Estimated by a model fitted to DFT

| crystal | functional | remark | W$_{sep}$ [J/m^2] |
|---|---|---|---|
| SrWO$_{4}$ (112) on a CaWO$_{4}$ (001) substrate | estimated r2SCAN+rVV10 | - | 0.92 |
| Pnma ZrPtGe(001) on F-43m ZnSe(110) | estimated r2SCAN+rVV10 | this method failed a lab check: work of separation | 1.14 |
| Hf$_{2}$S (0001) on a Ta$_{4}$N$_{5}$ (100) substrate | estimated r2SCAN+rVV10 | - | 3.81 |
| NbP (101) on an AuZn (100) substrate | estimated r2SCAN+rVV10 | - | 2.58 |